Approximate values from a learned model

We ran ML-r²SCAN+rVV10 with HSE06 band edges on Ag(100)/Sb$_{2}$Te$_{3}$ monolayer (remark: this method failed a lab check) and found that its Schottky barrier Φ$_{n}$ is -0.30 eV.

When a-Te$_{45}$Se$_{34}$Si$_{12}$In$_{9}$ is calculated with ML-r²SCAN+rVV10 (remark: a learned potential made the glass), the elastic modulus is 18.0 GPa.

When a dilute Al solute in Rh (space group Fm-3m) is calculated with ML-r²SCAN, the E$_{sol}$ relative to the pure solute element is -2.01 eV.

We ran ML-r²SCAN on tetragonal Mn$_{2}$Si$_{3}$Rh$_{3}$ (space group P4/nmm) and found that its electron-phonon resistivity at 300 K is 48 micro-ohm cm.